* tetragonal SrTiN2(001) grown on hexagonal ScAl3C3(0001): ML-r2SCAN+rVV10 with HSE06 band edges band offset VBM(SrTiN2) − VBM(ScAl3C3) -1.63 eV